## As₃P₂H₁₅O₁₅ in P2₁
ML-r²SCAN+rVV10 results
conduction-band effective mass: 4 m0